Surrogate-model predictions

| crystal | space group | system | method | result |
|---|---|---|---|---|
| 4H-SiC | - | Al_Si-Al_Si pair | ML-HSE06 | binding energy for E_F pinned at mid-gap -0.52 eV |
| rutile SnO2 | - | 1NN complex of H at an interstitial site with a single Si atom replacing Sn | estimated HSE06 | binding energy (positive if they attract) (Si_Sn(+1) + H_i(+1) → Si_Sn–H_i(+2)) 0.03 eV |
| silicon | - | nearest-neighbor pair of a Co atom at an interstitial site and interstitial Cl | surrogate HSE06 | charge-conserving binding energy for Cl_i(0) + Co_i(0) → Cl_i–Co_i(0) 0.93 eV |
| wurtzite GaN | - | F_N-Y_Ga complex | ML-predicted HSE06 | equilibrium binding energy at the valence band's top 0.51 eV |
| HfO2 | Pca21 | complex of lanthanum at a hafnium site and a W_Hf substitution | ML-estimated HSE06 | binding energy (positive if they attract) (La_Hf(-1) + W_Hf(-1) → La_Hf–W_Hf(-2)) 0.08 eV |
| hexagonal BN | - | K atom occupying a B site next to a Si atom occupying a B site | ML-predicted HSE06 | association energy for K_B(-2) + Si_B(0) → K_B–Si_B(-2) 0.86 eV |
| α-Al2O3 | R-3c | Ge-on-Al substitution immediately neighbouring Li at a site normally held by Al | estimated HSE06 | neutral complex dissociation energy 5.53 eV |
| bixbyite In2O3 | - | one Cu atom in an interstitial position and the Li_i defect side by side | surrogate HSE06 | complex binding energy with E_F at the conduction band's bottom -0.1 eV |